Surrogate-model predictions for real and hypothetical materials (not first-principles results):

At the ML-r²SCAN level, tetragonal YPd2Ti2 (space group I4/mmm) shows an ω_p,max of 4.0 eV.
According to ML-r²SCAN, rhombohedral Mg4CeNb3N8 (space group R-3m) has an ω_p,max of 3.6 eV.
According to ML-r²SCAN, Ti2ZrSb2 (space group Immm) has an ω_p,max of 2.9 eV.
According to ML-r²SCAN, tetragonal HfSi (space group P4/mmm) has an ω_p,max of 5.1 eV.